# Approximate values from a learned model for real and hypothetical materials

[ML-r2SCAN+rVV10] Ag (001) on SnO₂ (110) (rutile type) (remark: this method failed a lab check): work of interfacial separation per unit area = 1.33 J m⁻²
[ML-r2SCAN+rVV10] Bi(0001) on ZnGa2O4(001) (spinel structure) (remark: this method failed a lab check): work of interfacial separation per unit area = 0.49 J m⁻²
[ML-r2SCAN+rVV10] Ni (001) on SrO (001) (rock salt type) (remark: this method failed a lab check): work of interfacial separation per unit area = 1.19 J m⁻²
[ML-r2SCAN+rVV10] CoAl(110) on RuO2(101) (rutile structure) (remark: this method failed a lab check): work of interfacial separation per unit area = 3.08 J m⁻²
[ML-r2SCAN+rVV10] Al (111) on Ni₂Si (101) (Co2Si type) (remark: this method failed a lab check): work of interfacial separation per unit area = 3.14 J m⁻²
[ML-r2SCAN+rVV10] Ir (111) on MgF₂ (110) (rutile type) (remark: this method failed a lab check): work of interfacial separation per unit area = 0.57 J m⁻²
[ML-r2SCAN+rVV10] Be (0001) on BaF₂ (110) (fluorite type) (remark: this method failed a lab check): work of interfacial separation per unit area = 0.44 J m⁻²
[ML-r2SCAN+rVV10] Fe(110) on N-ended Ta2N(0001) (ε-Fe2N structure) (remark: this method failed a lab check): work of interfacial separation per unit area = 3.42 J m⁻²
[ML-r2SCAN+rVV10] Au(001) on TaC(001) (rock salt structure) (remark: this method failed a lab check): work of interfacial separation per unit area = 2.04 J m⁻²
[ML-r2SCAN+rVV10] CuZn (110) on MoO₃ (100) (molybdite type) (remark: this method failed a lab check): work of interfacial separation per unit area = 0.82 J m⁻²
[ML-r2SCAN+rVV10] K (110) on Y-terminated YB₂ (0001) (aluminium diboride type) (remark: this method failed a lab check): work of interfacial separation per unit area = 0.70 J m⁻²
[ML-r2SCAN+rVV10] Pd(111) on NiSi(210) (MnP structure) (remark: this method failed a lab check): work of interfacial separation per unit area = 3.96 J m⁻²
[ML-r2SCAN+rVV10] Pt (111) on Na₂O (111) (antifluorite type) (remark: this method failed a lab check): work of interfacial separation per unit area = 0.81 J m⁻²
[ML-r2SCAN+rVV10] In(101) on CaMoO4(001) (scheelite structure) (remark: this method failed a lab check): work of interfacial separation per unit area = 0.36 J m⁻²
[ML-r2SCAN+rVV10] Bi (0001) on SrO-terminated SrTiO₃ (001) (cubic perovskite type) (remark: this method failed a lab check): work of interfacial separation per unit area = 0.34 J m⁻²
[ML-r2SCAN+rVV10] Ru (0001) on LaGaO₃ (120) (orthorhombic perovskite type) (remark: this method failed a lab check): work of interfacial separation per unit area = 1.67 J m⁻²